Estimates for ideal, clean interfaces

When Ti(0001) bonded to calcite-type CaCO3(10−14) is calculated with estimated r2SCAN+rVV10 (remark: this method failed a lab check: a work of adhesion's change between two substrates), the work of separation is 1.15 J/m².

When a CuRhO2(10-14)/Cu2CdSnTe4(101) stack is calculated with estimated r2SCAN+rVV10, the work of separation is 1.24 J/m².

When I4/mmm MoSi2(101) on Pm-3n Nb3Sn(110) is calculated with estimated r2SCAN+rVV10, the work of separation is 5.02 J/m².

When P42/mnm Ti2N(111) on P-6m2 LiPd(0001) is calculated with estimated r2SCAN+rVV10, the work of separation is 3.7 J/m².

When an Ir2P(100)/CuGaS2(110) stack is calculated with estimated r2SCAN+rVV10 (remark: this method failed a lab check: work of separation), the work of separation is 2.09 J/m².

When a CuTe(001)/CuAlS2(110) stack is calculated with estimated r2SCAN+rVV10 (remark: this method failed a lab check: work of separation), the work of separation is 0.22 J/m².

When P63mc CdS(10-10) on Pa-3 RuS2(100) is calculated with estimated r2SCAN+rVV10, the work of separation is 0.76 J/m².

We ran estimated r2SCAN+rVV10 on Au(001) bonded to Co2Si-type Ni2Si(100) (remark: this method has passed no lab check, and failed one on pairs that react) and found that its work of separation is 2.68 J/m².